| compound | method | remark | work of separation [J/m²] |
|---|---|---|---|
| fcc Pt(100)/orthorhombic Si2CN4(100) stack | ML-r2SCAN+rVV10 | this method failed a lab check | 1.86 |